tetragonal CuBSe2 (101)/trigonal CaCd2P2 (0001) stack by ML-r2SCAN+rVV10 with HSE06 band edges -> ΔE_v (CuBSe2 relative to CaCd2P2) -0.19 eV
Ir (001)/SrO-terminated SrTiO3 (001) (cubic perovskite type) interface by ML-r2SCAN+rVV10 with HSE06 band edges -> electron injection barrier 1.02 eV
amorphous Mo41B40Zr19 oxide by ML-r2SCAN with HSE06's shift (remark: a learned potential made the glass; this method failed a lab check) -> predicted Tauc bandgap E_g 4.18 eV
ordered Ga0.25Al1.75O3 (R-3), Ga-site C by ML-HSE06 (remark: further charges may be stable) -> transition level ε(+/0) measured from the VBM 4.69 eV